Estimates for ideal, clean interfaces

{"formula": "P42/mnm IrO2(101) on Fm-3m GdSb(100)", "xc": "ML-estimated r2SCAN+rVV10", "separation work [J/m2]": 2.93}
{"formula": "Amm2 BaTiO3(010) on Fm-3m K2SiF6(111)", "xc": "ML-estimated r2SCAN+rVV10", "separation work [J/m2]": 0.31}
{"formula": "Pm-3m TbHg(111)/P63/mmc InSe(0001)", "xc": "ML-estimated r2SCAN+rVV10", "remark": "this method failed a lab check: work of separation", "separation work [J/m2]": 1.92}
{"formula": "I4/mcm Ta2Ni(110)/I4/mmm Ba2ZrO4(001)", "xc": "ML-estimated r2SCAN+rVV10", "remark": "this method failed a lab check: work of separation", "separation work [J/m2]": 1.99}
{"formula": "W(110)/Sc-terminated ScB2(0001) stack", "xc": "ML-estimated r2SCAN+rVV10", "remark": "this method has passed no lab check, and failed one on pairs that react", "ideal work of separation (W_sep) [J/m2]": 4.01}
{"formula": "Fm-3m NdTe(100) on I41/a BaMoO4(001)", "xc": "ML-estimated r2SCAN+rVV10", "remark": "this method failed a lab check: work of separation", "separation work [J/m2]": 0.66}
{"formula": "P63/mmc Ti(0001)/Imm2 Cu2GeTe3(101)", "xc": "ML-estimated r2SCAN+rVV10", "separation work [J/m2]": 2.61}
{"formula": "Pm-3m TiRu(100)/I4/mmm Ca4As2O(001)", "xc": "ML-estimated r2SCAN+rVV10", "remark": "this method failed a lab check: work of separation", "separation work [J/m2]": 1.98}
{"formula": "P63/mmc Hf(10-11)/Fm-3m Ac(110)", "xc": "ML-estimated r2SCAN+rVV10", "separation work [J/m2]": 2.19}
{"formula": "P6222 TaGe2(0001)/P-3m1 Ta2C(0001)", "xc": "ML-estimated r2SCAN+rVV10", "separation work [J/m2]": 4.68}
{"formula": "P-3m1 HfTe2(0001) on Pm-3m YPt3(100)", "xc": "ML-estimated r2SCAN+rVV10", "separation work [J/m2]": 1.36}
{"formula": "Cmcm YGe(010) on Pm-3m TiTc(110)", "xc": "ML-estimated r2SCAN+rVV10", "separation work [J/m2]": 3.35}